Estimates, from a fitted model

# ML-estimated direct gap [electron volts]; ML-estimated modulus of rigidity [GPa]; ML-estimated Debye θ [K]; ML-estimated polycrystalline Young's modulus [gigapascals]
Li18Na2Sb17: 0.9, 16, 230, 39
K2Gd2Mg3In6S16: 3.1, 21, 250, 53
In6CaS10: 2.5, 24, 260, 62
Os2Hg2Se7: 0.67, 22, 170, 57
Sc3B2Mo3N11: 2.4, 59, 490, 150
IrB3As3: 1.5, 100, 450, 240
VSnIr: 1.7, 63, 300, 160
Bi2TlTmI10: 2.2, 7.1, 110, 18
Bi2AlSe2BrI4: 1.6, 9, 120, 23
Br6Mn4Se: 3.6, 11, 170, 28
Ag3TiTe4: 1.1, 10, 140, 26
MgP2: 2.3, 25, 410, 68
Sn2Li2Eu3S8: 1.9, 23, 250, 57
Cd6MgSe7 (space group F-43m, no. 216): 2.0, 15, 190, 42
Al0.1Ga1.9O3: 5.2, 80, 570, 220
AlTiC5Cl3Se5: 2.2, 6.2, 160, 16
AgYSe2: 2.1, 24, 210, 62
P2S3: 3.3, 11, 230, 27
RbB3P2Se10 (space group I41/a): 2.5, 10, 170, 24
Hg2Cd2ZnTe5: 0.77, 16, 160, 43
NiRb2C2: 2.1, 14, 210, 37
Mo0.99La0.01S2: 1.8, 39, 310, 90
CsAsCd3Br4: 2.9, 9, 130, 23
N2H8Ir0.91Os0.09Cl6: 2.3, 8, 230, 20